| compound | space group | case | functional | remark | result |
|---|---|---|---|---|---|
| RbHfF5 | Cmce | Al on Hf's site | ML-r2SCAN with HSE06 band edges | further charges may be stable | transition level above valence band (0/-1) 3.0 eV |
| (131) SnCu2Th2 surface | Cmmm | - | ML-RPBE | - | adsorption energy of OH by RPBE -1.9 eV |
| BaF2(110)/K3As(0001), lattice match 2 | - | - | ML-r2SCAN+rVV10 | this method failed a lab check | work of separation 0.5 J/m² |
| TiGe2(010)/hexagonal BN(0001) | - | - | ML-r2SCAN+rVV10 | this method failed a lab check | work of separation 0.3 J/m² |